## Y6Pd2Au in P-31m
ML-r2SCAN results
lowest plasmon: 12 eV

## DyZrB4 in P6/mmm
ML-r2SCAN results
states at Fermi level: 0.22 per eV per atom

## NbTiYO6 in P42nm
ML-r2SCAN+U results
electron mass (in the ab plane): 4 m_e

## Fe4SiGe3Cl28 in C2/c
ML-r2SCAN+U results
magnetisation: 0.00 T

## Ga7AgBa2 in P-4m2
ML-r2SCAN results
predicted band gap with spin-orbit coupling: 0.0 eV

## Al5MnSc in P4/mmm
ML-r2SCAN results
hydrostatic bulk modulus: 86 GPa

## diamond(001) covered by Sn
ML-r2SCAN with HSE06 band edges results
remark: this method failed a lab check
hole barrier: 0.8 eV

## amorphous Co54B22Ni20Hf4
ML-r2SCAN results
remark: a learned potential made the glass
mean bond length: 2.41 Å

## Be3Te2Se in Cc
ML-r2SCAN+rVV10 and r2SCAN results
highest polar longitudinal frequency: 547 cm-1

## FeSc3Te6 in Cmc21
ML-r2SCAN+U and HSE06 results
largest longitudinal d: 6 pC/N

## Tl(0001)/Pd2Si(10−11) (Fe2P structure) interface
ML-r2SCAN+rVV10 results
remark: this method failed a lab check
contact angle: 0 degrees

## potassium difluoroiodate (KIO2F2) in Pca21
ML-r2SCAN results
largest longitudinal g: 324 mV m/N

## Sn2InZnTl in P1
ML-r2SCAN+rVV10 results
width of hyperbolic range: 0.00 eV

## Hf2TiS6 in C2/m
ML-r2SCAN with spin–orbit coupling results
valence spin splitting: 0.0 meV

## AgLaBaTe2Se in Cmcm
ML-r2SCAN+rVV10 and r2SCAN results
electron Frohlich coupling: 1.4

## Sc(0001) on MgO(001) (rock salt structure)
ML-r2SCAN+rVV10 results
spacing: 2.4 Å

## Ir3K2Ge3 in Cmcm
ML-r2SCAN results
vibrational free energy (50 K): 26 meV/atom

## OsNdO4 in Pc
ML-HSE06 results
remark: 4f moments left out
lead of parallel spins over the best other order: -174 meV per magnetic atom

## VCsO2F2 in Pca21
ML-r2SCAN results
refractive index: 1.7

## CuNbTeSe in Pmna
ML-HSE06 results
predicted band gap with spin-orbit coupling: 0.2 eV

## InNi4Ti in C2/m
ML-r2SCAN results
states at Fermi level: 0.6 per eV per atom

## GeAl2 in P6/mmm
ML-r2SCAN results
Debye temperature of the mean phonon frequency: 341 K

## film of Fm-3m CrN(100) on F-43m ZnS(110)
ML-r2SCAN+rVV10 results
shortest distance across: 2.2 Å

## AlOF3 in P41
ML-HSE06 results
predicted least direct gap: 5.8 eV